Learned estimates of DFT results for real and hypothetical materials (not first-principles results)

ML-r2SCAN+U run on CuAs2O4 [P42/m] finished: mh = 5.5 m0
ML-r2SCAN+rVV10 run on monoclinic Ag9BaBr12I3Na4 [C2/c, no. 15] finished: mh = 1.36 m0
ML-r²SCAN run on rhombohedral BaNbO7Re [R-3, no. 148] finished: mh = 5.6 m0
ML-r2SCAN+rVV10 run on monoclinic C9H14Cl2OPt [P2_1, no. 4] finished: mh = 11.8 m0
ML-r²SCAN run on triclinic CuSe7SnTb3 [P-1, no. 2] finished: mh = 1.12 m0
ML-r2SCAN+U run on orthorhombic HfNi3O5 [Cmcm, no. 63] finished: mh = 2.16 m0
ML-r²SCAN run on orthorhombic O7SrTeY2 [Ama2, no. 40] finished: mh = 3.18 m0
ML-r²SCAN run on monoclinic In2N7P3 [C2/c, no. 15] finished: mh = 1.94 m0